Estimated by a model fitted to DFT

At the estimated HSE06 hybrid DFT level, the Cd-O pair ($\mathrm{Cd_{Y}}$–$\mathrm{O_{i}}$) in cubic Y$_2$O$_3$ shows a binding energy of the complex for E$_F$ = E$_v$ + E$_g$/2 (> 0 is attractive) of -0.45 eV. At the estimated HSE06 hybrid DFT level, the Ga-F pair ($\mathrm{Ga_{F}}$–$\mathrm{F_{i}}$) in CaF$_2$ [Fm$\bar{3}$m] shows a binding energy of the complex for neutral pair from neutral constituents (> 0 is attractive) of 4.68 eV. At the ML-predicted HSE06 hybrid DFT level, In on Ga's site next to La on Ga's site in wurtzite GaN [P63mc] (remark: shallow levels aren't counted) shows a charge-state transition level (+/0) referenced to the VBM of 0.21 eV. At the ML-predicted HSE06 hybrid DFT level, In on C's site next to Ru on C's site in 4H-SiC [P63mc] shows a binding energy of the complex for neutral pair from neutral constituents (> 0 is attractive) of 1.54 eV. According to ML-HSE06 hybrid DFT, the Ag-H pair ($\mathrm{Ag_{Ge}}$–$\mathrm{H_{i}}$) in zinc-blende SiGe [F$\bar{4}$3m] (ordered mixed crystal) (remark: shallow levels aren't counted) has a charge-state transition level (+/0) referenced to the VBM of 0.04 eV. According to ML-HSE06 hybrid DFT, the W-Ga pair ($\mathrm{W_{Ga}}$–$\mathrm{Ga_{i}}$) in monoclinic Ga$_2$O$_3$ has a binding energy of the complex for $\mathrm{W_{Ga}}^{•••}$ + $\mathrm{Ga_{i}}^{•••}$ -> ($\mathrm{W_{Ga}}$–$\mathrm{Ga_{i}}$)$^{••••••}$ (> 0 is attractive) of -2.52 eV. According to ML-estimated HSE06 hybrid DFT, the Be-Sn pair ($\mathrm{Be_{Zn}}$–$\mathrm{Sn_{Zn}}$) in ZnO has a binding energy of the complex for n-type limit, E$_F$ = E$_c$ (> 0 is attractive) of 0.2 eV. According to ML-predicted HSE06 hybrid DFT, the Fe-Zn pair ($\mathrm{Fe_{In}}$–$\mathrm{Zn_{Ga}}$) in InGaZnO$_4$ [P2/m] (ordered mixed crystal) has a binding energy of the complex for neutral pair from neutral constituents (> 0 is attractive) of 0.3 eV. At the ML-predicted HSE06 hybrid DFT level, Br on As's site next to interstitial N in cubic BAs [F-43m] shows a binding energy of the complex for $\mathrm{Br_{As}}^{••}$ + $\mathrm{N_{i}}$′ -> ($\mathrm{Br_{As}}$–$\mathrm{N_{i}}$)$^{•}$ (> 0 is attractive) of 1.87 eV. According to surrogate HSE06 hybrid DFT, Mn on Hf's site next to Zr on Hf's site in monoclinic HfO2 [P21/c] has a binding energy of the complex for Fermi level at the host's own trapped hole's level (> 0 is attractive) of 0 eV. According to estimated HSE06 hybrid DFT, the Be-S pair ($\mathrm{Be_{Ti}}$–$\mathrm{S_{O}}$) in anatase (TiO$_2$) (remark: shallow levels aren't counted) has a charge-state transition level (4+/2+) referenced to the VBM of 2.14 eV. At the ML-estimated HSE06 hybrid DFT level, W diffusing interstitially in θ-Al$_2$O$_3$ (charge state 0) shows a migration barrier of 0.85 eV. According to ML-estimated HSE06 hybrid DFT, the I-N pair ($\mathrm{I_{S}}$–$\mathrm{N_{S}}$) in 2H-MoS$_2$ has a binding energy of the complex for $\mathrm{I_{S}}^{•}$ + $\mathrm{N_{S}}$′ -> ($\mathrm{I_{S}}$–$\mathrm{N_{S}}$)$^{×}$ (> 0 is attractive) of 0.6 eV. At the surrogate HSE06 hybrid DFT level, Na on Si's site next to interstitial Fe in HfSiO4 [I41/amd] shows a binding energy of the complex for $\mathrm{Na_{Si}}$′ + $\mathrm{Fe_{i}}^{•••}$ -> ($\mathrm{Na_{Si}}$–$\mathrm{Fe_{i}}$)$^{••}$ (> 0 is attractive) of 3.25 eV. According to ML-estimated r2SCAN meta-GGA, As diffusing interstitially in diamond-cubic C (charge state +1) has a migration barrier of 4.29 eV. At the surrogate HSE06 hybrid DFT level, the Se-Zn pair ($\mathrm{Se_{O}}$–$\mathrm{Zn_{In}}$) in bixbyite In$_2$O$_3$ [Ia$\bar{3}$] (remark: shallow levels aren't counted) shows a charge-state transition level (3+/+) referenced to the VBM of 1.29 eV. According to estimated HSE06 hybrid DFT, B on Si's site next to Cd on Si's site in α-quartz SiO2 [P3221] has a binding energy of the complex for $\mathrm{B_{Si}}$′ + $\mathrm{Cd_{Si}}$′ -> ($\mathrm{B_{Si}}$–$\mathrm{Cd_{Si}}$)′′ (> 0 is attractive) of 0.27 eV. According to surrogate HSE06 hybrid DFT, the Cl-Mg pair ($\mathrm{Cl_{O}}$–$\mathrm{Mg_{Ge}}$) in rutile GeO$_2$ has a binding energy of the complex for neutral pair from neutral constituents (> 0 is attractive) of 4.03 eV. At the ML-r2SCAN meta-GGA level, Al diffusing interstitially in monoclinic ZrO$_2$ (charge state +3) shows a migration barrier of 2.26 eV. According to estimated HSE06 hybrid DFT, the Ni-Ni pair ($\mathrm{Ni_{Si}}$–$\mathrm{Ni_{i}}$) in Si has a binding energy of the complex for neutral pair from neutral constituents (> 0 is attractive) of 0.66 eV. According to ML-HSE06 hybrid DFT, the Ca-Mo pair ($\mathrm{Ca_{Si}}$–$\mathrm{Mo_{Si}}$) in sinoite (Si$_2$N$_2$O) has a binding energy of the complex for p-type limit, E$_F$ = E$_v$ (> 0 is attractive) of 0.31 eV. According to estimated r2SCAN meta-GGA, Sb migration by the interstitial mechanism in Y3Al5O12 [Ia-3d] (garnet, charge +3) has a migration barrier of 1.42 eV. According to estimated r2SCAN meta-GGA, Mo diffusing interstitially in bulk 2H-WS$_2$ (charge state +3) has a migration barrier of 1.57 eV. According to ML-estimated HSE06 hybrid DFT, the Ti-Na pair ($\mathrm{Ti_{Si}}$–$\mathrm{Na_{i}}$) in β-Si$_3$N$_4$ [P6$_3$/m] has a binding energy of the complex for neutral pair from neutral constituents (> 0 is attractive) of 2.58 eV. At the ML-predicted HSE06 hybrid DFT level, Sn diffusing interstitially in zircon-type ZrSiO$_4$ (charge state +2) shows a migration barrier of 0.8 eV. At the ML-predicted HSE06 hybrid DFT level, the Be-Be pair ($\mathrm{Be_{Mg}}$–$\mathrm{Be_{Mg}}$) in MgO shows a binding energy of the complex for E$_F$ = E$_v$ + E$_g$/2 (> 0 is attractive) of 0.38 eV. At the ML-estimated HSE06 hybrid DFT level, the Ga-Sb pair ($\mathrm{Ga_{Al}}$–$\mathrm{Sb_{La}}$) in rhombohedral perovskite LaAlO$_3$ (remark: shallow levels aren't counted) shows a charge-state transition level (2+/0) under the CBM of 2.21 eV. According to surrogate HSE06 hybrid DFT, Br diffusing interstitially in ZnTe (charge state -1) has a migration barrier of 0.97 eV. According to estimated HSE06 hybrid DFT, the Co-Cr pair ($\mathrm{Co_{i}}$–$\mathrm{Cr_{i}}$) in AlN (remark: shallow levels aren't counted) has a charge-state transition level (2+/+) referenced to the VBM of 3.02 eV. According to ML-predicted HSE06 hybrid DFT, the B-vacancy pair ($\mathrm{B_{Zr}}$–$\mathrm{V_{O}}$) in HfZrO$_4$ [Pc] (ordered mixed crystal) (remark: shallow levels aren't counted) has a charge-state transition level (4-/5-) referenced to the VBM of 5.51 eV. At the ML-HSE06 hybrid DFT level, the H-Na pair ($\mathrm{H_{i}}$–$\mathrm{Na_{i}}$) in A-type La$_2$O$_3$ shows a binding energy of the complex for neutral pair from neutral constituents (> 0 is attractive) of 3.7 eV. At the ML-HSE06 hybrid DFT level, the La-Mo pair ($\mathrm{La_{Ga}}$–$\mathrm{Mo_{Ga}}$) in GaAs (remark: shallow levels aren't counted) shows a charge-state transition level (2+/+) referenced to the VBM of 0.21 eV.